At the ML-r2SCAN meta-GGA level, a neutral O vacancy in Ra3PbGa2Ta2O12 (space group R-3) (O-rich) shows a formation energy of 5.53 eV.

At the ML-r2SCAN+rVV10 level, a neutral Bi vacancy in YBi3Te6 (space group P21/m) (Bi-rich) shows a formation energy of 1.55 eV.

At the ML-r2SCAN meta-GGA level, a neutral vacant O site in Ba4LaNb3O12 (space group Fmm2) (O-rich growth conditions) shows a formation energy of 6.21 eV.

At the ML-r2SCAN meta-GGA level, a neutral vacant Cd site in Eu5Cd5Pd2Au3 (space group Cm) (Cd-rich growth conditions) shows a formation energy of 1.12 eV.

According to ML-r2SCAN meta-GGA, a neutral S vacancy in Bi3SbS6 (space group Pm) (S-rich) has a formation energy of 1.49 eV.

At the ML-r2SCAN+rVV10 level, a neutral vacant O site in HfMo2O8 (space group C2/m) (O-rich growth conditions) shows a formation energy of 4.39 eV.

At the ML-r2SCAN meta-GGA level, a neutral vacant Ga site in MgGa2O4 (space group Fd-3m) (Ga-rich growth conditions) shows a formation energy of 10.09 eV.

At the ML-HSE06 hybrid DFT level, a neutral vacant O site in K2ZrTeO6 (space group R-3) (O-rich growth conditions) shows a formation energy of 3.24 eV.

According to ML-r2SCAN+U, a neutral vacant Cr site in GaCrO2 (space group R-3m) (Cr-rich growth conditions) has a formation energy of 3.36 eV.

According to ML-r2SCAN meta-GGA, a neutral Pt vacancy in CaPt8 (space group I4/mmm) (Pt-rich) has a formation energy of 0.45 eV.

According to ML-r2SCAN+rVV10, a neutral vacant Sb site in Sb3AsTe6 (space group R3m) (Sb-rich growth conditions) has a formation energy of 0.79 eV.

According to ML-r2SCAN meta-GGA, a neutral vacant Ni site in Cu2NiAl (space group Cm) (Ni-rich growth conditions) has a formation energy of 1.10 eV.

According to ML-r2SCAN meta-GGA, a neutral Cu vacancy in Rh2CuGaAl2 (space group P-3m1) (Cu-rich) has a formation energy of 0.02 eV.

At the ML-r2SCAN meta-GGA level, a neutral Mn vacancy in MnPd (space group P4/mmm) (Mn-rich) shows a formation energy of 1.99 eV.

According to ML-r2SCAN meta-GGA, a neutral vacant Mg site in MgIr6P4 (space group P-6m2) (Mg-rich growth conditions) has a formation energy of 1.32 eV.

At the ML-r2SCAN meta-GGA level, a neutral vacant O site in InIr2O6 (space group P321) (O-rich growth conditions) shows a formation energy of 3.34 eV.

At the ML-r2SCAN meta-GGA level, a neutral vacant Sr site in SrAgZn2F8 (space group Cm) (Sr-rich growth conditions) shows a formation energy of 12.02 eV.

According to ML-r2SCAN meta-GGA, a neutral Ir vacancy in IrAg3 (space group Pm-3m) (Ir-rich) has a formation energy of 0.30 eV.

According to ML-r2SCAN+rVV10, a neutral vacant Cu site in CuBeGaSe3 (space group Cm) (Cu-rich growth conditions) has a formation energy of 0.09 eV.

According to ML-r2SCAN meta-GGA, a neutral vacant Pd site in Ba3Pd4Ni11 (space group P-62m) (Pd-rich growth conditions) has a formation energy of 0.91 eV.

According to ML-r2SCAN meta-GGA, a neutral vacant Te site in Ag2InAlTe4 (space group Pc) (Te-rich growth conditions) has a formation energy of 2.17 eV.

According to ML-r2SCAN meta-GGA, a neutral vacant Br site in PtInBr (space group P4_2/mmc) (Br-rich growth conditions) has a formation energy of 2.10 eV.

At the ML-r2SCAN meta-GGA level, a neutral vacant Si site in Li5InSi (space group P4/mmm) (Si-rich growth conditions) shows a formation energy of 1.39 eV.

According to ML-r2SCAN meta-GGA, a neutral vacant Se site in AgMg2TlSe4 (space group Cm) (Se-rich growth conditions) has a formation energy of 1.32 eV.